Learned estimates of DFT results (not simulated directly)

Calculations on Zn migration by the vacancy mechanism in Zr2ZnCdIn4O12 in P1 (charge: 2, path: the easiest) with ML-HSE06 on a learned potential's paths yield an E_m of 2.59 eV. With ML-r²SCAN, we obtain for Ba2SrTi2O7(112) in I4/mmm a specific surface energy of 1.04 J/m^2. With ML-r²SCAN+rVV10, we obtain for Ta(110) on CaMoO4(001) (scheelite structure) (remark: this method failed a lab check) an ideal work of separation (W_sep) of 2.39 J/m^2. With ML-r²SCAN, we obtain for AgCdGaTeSe2 in C2221 a shear elastic modulus of 16.5 GPa.